Estimated by a model fitted to DFT

Calculations on the nearest-neighbour configuration of one Y atom in place of a host Al atom and Zn substituting for La in rhombohedral LaAlO3 with surrogate HSE06 yield a charge-neutral pair binding energy of 0.71 eV.
Calculations on the nearest-neighbour pair of one Mg atom in place of a host C atom and one N atom in an interstitial position in 4H-SiC with surrogate HSE06 yield a binding energy (positive if they attract) (Mg_C(+1) + N_i(0) → Mg_C–N_i(+1)) of 2.42 eV.
With estimated r2SCAN, we obtain for the +2 state of Sn atom at an interstitial site in CaF2 (fluorite-type) a rate-limiting migration barrier of 1.75 eV.
With ML-HSE06, we obtain for a nearest-neighbor pair of substitutional fluorine on the oxygen sublattice and a silver atom occupying a zirconium site in zircon (ZrSiO4) a complex binding energy for total charge -1 of 1.37 eV.
With estimated HSE06, we obtain for Y on Al's site next to Zr on Al's site in alpha-Al2O3 a binding energy when E_F lies at the valence band's top of -0.09 eV.
With estimated HSE06, we obtain for the Li interstitial and an extra N atom between lattice sites side by side in β-Ga2O3 (C2/m) an association energy for Li_i(+1) + N_i(-1) → Li_i–N_i(0) of 1.05 eV.
With ML-predicted HSE06, we obtain for a nearest-neighbor pair of an In_Ti substitution and substitutional F on the O sublattice in anatase TiO2 a stabilization energy of the pair in F_O(+1) + In_Ti(0) → F_O–In_Ti(+1) of 0.12 eV.
Calculations on Ca on Zr's site next to Y on Hf's site in HfZrO4 (Pc) (an ordered alloy) with ML-estimated HSE06 yield a binding energy associated with Ca_Zr(0) + Y_Hf(0) → Ca_Zr–Y_Hf(0) of 0.6 eV.